Surrogate-model predictions

Formula	Method	Remark	Result
Hf3Si2(111) (P4/mbm)/Ta2Si(211) (I4/mcm)	ML-predicted r2SCAN+rVV10	-	work of separation per unit area 4.01 J/m²
Pd2Si(11-21) (P-62m)/CuInTe2(110) (I-42d)	ML-predicted r2SCAN+rVV10	this method failed a lab check: work of separation	work of separation per unit area 1.17 J/m²
Fm-3m Co2MnGa(100) on I4/mcm W2B(211)	ML-predicted r2SCAN+rVV10	-	work of separation per unit area 5.21 J/m²
Fm-3m ThP(100) on Pbca ZnSb(010)	ML-predicted r2SCAN+rVV10	this method failed a lab check: work of separation	work of separation per unit area 0.98 J/m²
BaMg2Sb2(0001) (P-3m1)/CaO(100) (Fm-3m)	ML-predicted r2SCAN+rVV10	-	work of separation per unit area 0.78 J/m²
Na(110) on TiSi2(001) (C49 structure)	ML-predicted r2SCAN+rVV10	this method has passed no lab check, and failed one on pairs that react	interface separation energy 1.03 J/m²
ZrGe(001) (Pnma)/Ag(100) (Fm-3m)	ML-predicted r2SCAN+rVV10	-	work of separation per unit area 1.86 J/m²
Ti6O(0001) (P-31c)/Ni(100) (Fm-3m)	ML-predicted r2SCAN+rVV10	-	work of separation per unit area 5.53 J/m²